Predictions of a model fitted to DFT for real and hypothetical materials:

According to ML-r2SCAN shifted to the HSE06 gap, GaZnAgS3 (C2221) has a threshold energy for direct absorption of 10 per micrometer of 3.78 eV.

According to ML-HSE06, the O self-interstitial (O_i) in Sr4OS3 (Pmn21) (remark: further charges may be stable) has a charge-state transition level (1+/0) under the CBM of 3.35 eV.

At the ML-r²SCAN level, SnIrCa2 (Pmmn) shows an ε′(633 nm) of 1.8.

At the ML-r²SCAN level, Al7Zn2Ru (P4/mnc) shows a density of states at the Fermi level of 0.244 per eV per atom.